These calculated values have been blurred a little, so none is exact.

With approximate dielectric-dependent hybrid + SOC, the valence band discontinuity ΔEv (positive if higher in β-Al₀.₇₅Ga₁.₂₅O₃) for the junction between β-Al₀.₇₅Ga₁.₂₅O₃ and β-Al₀.₂₅Ga₁.₇₅O₃ (substrate: β-Al₀.₇₅Ga₁.₂₅O₃(2̄01)) (remark: this method failed a lab check: barrier for holes) is -0.18 eV.
Note that the approximate r²SCAN (VASP, grain ang: 14, mesh ang: 42, relaxed ang: 9) energy of segregation per defect for a Σ11(113) grain boundary in Co with P for its roomy atom is about -0.57 eV.
In this work, the change in n-type Schottky barrier height for the Ge/amorphous Ti₀.₅₀Ge₀.₅₀ interface (sample 1) with S in place of Ge at site 4 of layer 2 (neighboring atoms: 1 Ti and 4 Ge) at the approximate r²SCAN (VASP, relaxed) level is -0.41 eV.
For the interfacial segregation energy (Ge bulk reference) of substitutional Tl on Ge or Si sites at the Ge/Si(111) interface (1.95×10¹⁴ per cm²), approximate HSE yields 0.09 eV.
For Pnma SrV2O6(001) on I4/mmm Li2CN2(101), approximate r²SCAN+rVV10 with HSE06 band edges gives the valence band discontinuity ΔEv (positive if higher in SrV₂O₆) as about -2.86 eV.
For the ΔEm for 3D migration of Oᵢ migration in zinc blende gallium antimonide (q=0), approximate r²SCAN yields about 1.47 eV.
Property: energy of segregation per defect; system: a Σ27(115) grain boundary in Cu with C in hole 1 and O for its roomy atom and its tight atom taken out; approximate r²SCAN (Ansatz, relaxing) value: about -1.2 eV.
The approximate r²SCAN (-2/-1) level relative to the valence band maximum for Al on Hf's site next to Ta on Hf's site in HfZrO4 (Pc, an ordered alloy) is 4.8 eV.
This section concerns a Σ11(332) grain boundary in copper with sulfur replacing the host atom at the most spacious site, whose energy of segregation per defect in approximate LDA (VASP, on a learned potential's structure, mesh ang: 32) is about -0.29 eV.
Approximate r²SCAN | Hg-doped hcp-Co at 500 K | segregation free energy at grain boundaries (ΔF_seg) | -0.61 eV
Method: approximate r²SCAN; property: solute segregation energy at the strongest trapping site; structure: Au with Sb in solid solution (600 K); value: about -0.6 eV.
Approximate r²SCAN+rVV10 with HSE06 band edges | MoSeTe on ZnPS3 | conduction band discontinuity ΔEc (positive if higher in MoSeTe) | about 0.1 eV
The approximate r²SCAN+rVV10 data give the unrelaxed interfacial cleavage energy for the Nb₂CS₂/ML platinum diselenide contact as about 0.20 J/m².
Evaluating the (-2/-1) level relative to the valence band maximum for the F–vacancy complex (F_O–Vac_O) in cubic yttria (Ia3̄, No. 206) (remark: F_O–v_O(-1) has rearranged away from the named sites) with approximate r²SCAN gives about 4.5 eV.
Going by approximate r²SCAN, the energy of segregation per defect for a Σ11(332) grain boundary in copper with sulfur replacing the host atom at the most spacious site should be about -0.53 eV.
What does approximate r²SCAN give for the work of separation with slabs frozen at the interface geometry of a ZnSi electrode on a-HfO₂ (remark: a learned potential made the glass)? 1.20 J/m².
The E_seg relative to the bulk obtained with approximate r²SCAN (VASP, relaxed) for carbon replacing silicon at site 2 (surrounded by 2 Ge and 2 Si) in atomic layer 4 of sample 1 of an amorphous Ti₀.₆₂(Si,Ge)0.38 contact on Si₀.₅Ge₀.₅ is -0.01 eV.
